Estimates for ideal, clean interfaces

{"compound": "orthorhombic NiSi(001) deposited on hexagonal Mo₂GaC(0001)", "method": "estimated r2SCAN+rVV10", "ideal work of separation (W_sep) [J/m^2]": 4.46}
{"compound": "rhombohedral RbSmS₂(101̄4) deposited on monoclinic ZrS₃(001)", "method": "estimated r2SCAN+rVV10", "ideal work of separation (W_sep) [J/m^2]": 0.31}
{"compound": "trigonal CaMg₂Bi₂(0001) deposited on rhombohedral RbSmS₂(101̄4)", "method": "estimated r2SCAN+rVV10", "ideal work of separation (W_sep) [J/m^2]": 0.83}
{"compound": "BN(110) (zinc blende structure) with an Al(111) overlayer", "method": "estimated r2SCAN+rVV10", "remark": "this method failed its lab check", "separation work [J/m^2]": 1.11}